Surrogate-model predictions

| compound | system | method | remark | result |
|---|---|---|---|---|
| monoclinic Ga2O3 | substitutional zirconium on the gallium site complexed with substitutional molybdenum on the gallium site | estimated HSE06 hybrid DFT | shallow levels aren't counted | (1+/2+) thermodynamic transition level above the valence band edge 2.76 eV |
| 4H-SiC | substitutional scandium on the silicon site complexed with substitutional silver on the silicon site | surrogate HSE06 hybrid DFT | - | pair binding energy (Ag_Si× + Sc_Si′ ⇌ (Ag_Si–Sc_Si)′, positive if bound) 0.09 eV |
| m-HfO2 | substitutional phosphorus on the hafnium site complexed with substitutional potassium on the hafnium site | ML-predicted HSE06 hybrid DFT | - | pair binding energy (K_Hf′′′ + P_Hf• ⇌ (K_Hf–P_Hf)′′, positive if bound) 1.84 eV |
| hexagonal BN | interstitial sodium complexed with substitutional calcium on the boron site | ML-predicted HSE06 hybrid DFT | shallow levels aren't counted | (0/1+) thermodynamic transition level below the conduction band edge 4.37 eV |